crystal; symmetry; system; functional; remark; result
interface between Ir(001) and B-terminated aluminium diboride-type NbB₂(0001); -; -; ML-r2SCAN+rVV10; this method failed a lab check; equilibrium wetting angle θ_eq 60 °
InCoO3; Pnma; (100) surface, from the bulk band edges; ML-DFT (r2SCAN); -; EA 4.81 eV
monoclinic AgAu₂O₃F; P2₁/m; -; ML-r2SCAN+rVV10; -; Poisson's ratio 0.372
orthorhombic Y₃Zn₁₁GaCu₂Rh; Pmc2₁; -; ML-DFT (r2SCAN); -; imaginary dielectric function ε_2 (interband only) at 1 eV 46.6
matlockite-type lead fluorobromide; -; -; ML-DFT (r2SCAN); -; F_vib(1000 K) -507 meV per atom
6H-SiC(0001̄) contacted by V₃Si; -; -; ML-r2SCAN with HSE06 band edges; this method failed a lab check; p-type Schottky barrier height 1.89 eV
tetragonal NiPd₂Pt₂ intermetallic; P4/mmm; -; ML-DFT (r2SCAN); -; ⟨ε_2^inter⟩ (800–2500 nm) 54.6
tetragonal ZrNiPt₆ intermetallic; P4/mmm; -; ML-DFT (r2SCAN); -; A^U 0.35
rhombohedral Co₂TaAsO₆; R3̄; at a temperature of 300 K; ML-r2SCAN+U; -; phonon frequency below which 50% of the heat is carried 52.9 cm^-1
triclinic C₃H₂₀Cl₂Ru₂O₅Pt; P1̄; -; ML-r2SCAN+rVV10; -; splitting of the top two valence bands 0.012 eV
In2Cu2SbTe3; R3m; -; ML-r2SCAN+D4; -; total magnetic moment per atom 0.000 μB per atom
K2CeLaN4; P2/m; -; ML-r2SCAN shifted to the HSE06 gap; -; optical anisotropy Δn in the long-wavelength limit 0.52
NiPt2CSi; P4/nmm; -; ML-DFT (r2SCAN); -; ρ_0 × λ 25.4 ×10⁻¹⁶ Ω m²
rhombohedral Au₆Hg₃La₄O₁₂ (gold mercury lanthanum oxide); R3; -; ML-DFT (r2SCAN); -; predicted lowest direct energy gap with spin–orbit effects 1.85 eV
cubic Mn₂HfO₇ (manganese hafnium oxide); Pa3̄; at a temperature of 300 K; ML-DFT (r2SCAN); -; lattice contribution to the thermal conductivity with 100 nm grains 1.65 W/(m·K)
arsenopyrite-type rhodium diantimonide; -; -; ML-DFT (r2SCAN); -; inverse volume compressibility 114 GPa
orthorhombic Mg₆MnIr₅ intermetallic; Cmmm; -; ML-DFT (r2SCAN); -; spin polarisation of the current 14 %
orthorhombic Rb₂Ni₃Se₄ (rubidium nickel selenide); Fmmm; -; ML-r2SCAN+rVV10; -; ρ_calc 5.11 g/cm3
Mn2HfO6; C2/m; -; ML-r2SCAN+U+rVV10 and HSE06; -; IR intensity summed over all modes 11531 km/mol
monoclinic Ag₄BiF₇ (silver bismuth fluoride); C2/m; -; ML-r2SCAN+rVV10; -; formation energy with SOC -1.52 eV/atom
orthorhombic Ni₂Te₃ (nickel telluride); Pnma; -; ML-r2SCAN+rVV10; -; R_min at the reflectivity dip 43.4 %
triclinic Ca₂₀H₂₂Mo₂Br₂O₈; P1̄; -; ML-r2SCAN+rVV10; -; elastic stiffness C66 35.8 GPa
rhombohedral B₆O(101̄1) with a hexagonal AuSn(101̄0) overlayer; -; -; ML-r2SCAN+rVV10 with HSE06 band edges; this method failed a lab check; p-type Schottky barrier height 1.34 eV
orthorhombic In₂Ir₂B (indium iridium boride); Immm; -; ML-DFT (r2SCAN); -; elastic stiffness C13 104 GPa
Mg10Cr2Cd3SnSe18; P-4m2; Al on Mg's site, in the growth that favours it most; ML-r2SCAN+rVV10 with HSE06 band edges; further charges may be stable; ΔE_f(q = -1) with the Fermi energy at the VBM 2.86 eV
triclinic SnF₃ (tin fluoride); P1̄; -; ML-r2SCAN+U+rVV10 and HSE06; -; IR intensity summed over all modes 1487 km/mol
tetragonal copper cadmium tin sulfide; I4̄2m; Mn-for-Cu substitution, growth conditions giving the lowest defect formation energy; ML-r2SCAN with HSE06 band edges; further charges may be stable; ΔE_f(q = +1) with the Fermi energy at the VBM -0.43 eV
monoclinic Ni₃P₂S₃O₁₆; P2₁/c; -; ML-r2SCAN+U; -; energy difference from the first conduction band to the next with the same spin 0.00 eV
hexagonal Ce₃Zr₁₂CoGe₃C₁₃; P6₃/mmc; -; ML-DFT (r2SCAN); -; zero-point energy 58.6 meV per atom
monoclinic Sr₂Ca₁₃Ni₇Pd₇ intermetallic; C2/m; -; ML-DFT (r2SCAN); -; A^U 0.51
rhombohedral Y₂PbTe (yttrium lead telluride); R3̄m; -; ML-DFT (r2SCAN); -; max. phonon frequency 177 cm^-1
tetragonal Sc₄TiIn₃ intermetallic; I4/mmm; -; ML-DFT (r2SCAN); -; negative of the ratio of the real to the imaginary part of the permittivity at 633 nm 0.03